Estimates, from a fitted model

# ML-estimated highest optical mode frequency [cm⁻¹]
Gd16Ta4Pt3: 165
K1.8Cs0.2PtBr4: 238
Dy3Al5O12: 873
MgCrMoO7: 1041
Gd15LaO24: 592
Er2MgS4: 342
SrPtGd2: 124
Ba3CuPtO6: 605